Learned estimates of DFT results for known or invented materials (not first-principles results)

With ML-r2SCAN meta-GGA, we obtain for a Lu3Fe gate on HfO2, with 7 O/nm² at the interface (remark: a learned potential made the glass; this method failed a lab check) an effective metal work function of 3.32 eV.
Calculations on a crystalline Ta3WC4 gate on Al2O3, with 4.5 O/nm² at the interface with ML-r2SCAN meta-GGA (remark: a learned potential made the glass; this method failed a lab check) yield an effective metal work function of 5.38 eV.
Calculations on a largely disordered Pb3Al gate on HfSiO4 with ML-r2SCAN meta-GGA (remark: a learned potential made the glass; this method failed a lab check) yield an effective metal work function of 4.14 eV.
With ML-r2SCAN meta-GGA, we obtain for TaSr on amorphous Al2O3 (remark: a learned potential made the glass; this method failed a lab check) an effective metal work function of 3.26 eV.
Calculations on a crystalline Ba3Zn gate on Al2O3, with 2 O/nm² at the interface with ML-r2SCAN meta-GGA (remark: a learned potential made the glass; this method failed a lab check) yield an effective metal work function of 3.10 eV.
With ML-r2SCAN meta-GGA, we obtain for a W3Ta gate on HfO2 (remark: a learned potential made the glass; this method failed a lab check) an effective metal work function of 3.81 eV.
With ML-r2SCAN meta-GGA, we obtain for a Ti3Hf gate on Al2O3, with 4.5 O/nm² at the interface (remark: a learned potential made the glass; this method failed a lab check) an effective metal work function of 3.66 eV.
With ML-r2SCAN meta-GGA, we obtain for a crystalline BeWC2 gate on ZrO2, with 2 O/nm² at the interface (remark: a learned potential made the glass; this method failed a lab check) an effective metal work function of 3.88 eV.
With ML-r2SCAN meta-GGA, we obtain for a crystalline InTaC2 gate on Al2O3 (remark: a learned potential made the glass; this method failed a lab check) an effective metal work function of 4.32 eV.
Calculations on Zn on amorphous Al2O3 with 4.5 O/nm² between them with ML-r2SCAN meta-GGA (remark: a learned potential made the glass; this method failed a lab check) yield an effective metal work function of 4.64 eV.
Calculations on a Ta3Si gate on SiO2 with ML-r2SCAN meta-GGA (remark: a learned potential made the glass; this method failed a lab check) yield an effective metal work function of 4.14 eV.
Calculations on a largely disordered Rh3Ti gate on ZrO2 with ML-r2SCAN meta-GGA (remark: a learned potential made the glass; this method failed a lab check) yield an effective metal work function of 4.36 eV.
With ML-r2SCAN meta-GGA, we obtain for a largely disordered AuTi gate on Al2O3, with 7 O/nm² at the interface (remark: a learned potential made the glass; this method failed a lab check) an effective metal work function of 4.51 eV.
Calculations on an Y3Hf gate on ZrO2 with ML-r2SCAN meta-GGA (remark: a learned potential made the glass; this method failed a lab check) yield an effective metal work function of 3.59 eV.
With ML-r2SCAN meta-GGA, we obtain for a largely disordered Lu3Pt gate on ZrO2 (remark: a learned potential made the glass; this method failed a lab check) an effective metal work function of 3.51 eV.
Calculations on a Co3Mg gate on ZrO2 with ML-r2SCAN meta-GGA (remark: a learned potential made the glass; this method failed a lab check) yield an effective metal work function of 3.70 eV.
With ML-r2SCAN meta-GGA, we obtain for crystalline MoW on amorphous ZrO2 (remark: a learned potential made the glass; this method failed a lab check) an effective metal work function of 3.98 eV.
Calculations on a largely disordered AuHf gate on HfO2 with ML-r2SCAN meta-GGA (remark: a learned potential made the glass; this method failed a lab check) yield an effective metal work function of 3.58 eV.
Calculations on a Cr3Sn gate on ZrO2 with ML-r2SCAN meta-GGA (remark: a learned potential made the glass; this method failed a lab check) yield an effective metal work function of 4.20 eV.
With ML-r2SCAN meta-GGA, we obtain for a crystalline Ti gate on ZrO2, with 7 O/nm² at the interface (remark: a learned potential made the glass; this method failed a lab check) an effective metal work function of 3.60 eV.
With ML-r2SCAN meta-GGA, we obtain for GaNb on amorphous SiO2 (remark: a learned potential made the glass; this method failed a lab check) an effective metal work function of 4.33 eV.
With ML-r2SCAN meta-GGA, we obtain for crystalline SrAlN2 on amorphous HfO2 (remark: a learned potential made the glass; this method failed a lab check) an effective metal work function of 3.63 eV.
Calculations on a largely disordered Zn3Os gate on ZrO2 with ML-r2SCAN meta-GGA (remark: a learned potential made the glass; this method failed a lab check) yield an effective metal work function of 3.94 eV.
With ML-r2SCAN meta-GGA, we obtain for an IrZr gate on SiO2 (remark: a learned potential made the glass; this method failed a lab check) an effective metal work function of 3.59 eV.